A fitted model's guesses for possibly hypothetical materials

Ba2Ca2La2Cu6O13 (Fmm2)
functional: ML-DFT (r2SCAN)
hole mass: 0.69 m_e

Mn (I-43m), dilute Zn solute
functional: ML-DFT (r2SCAN)
heat of solution from its element: -0.31 eV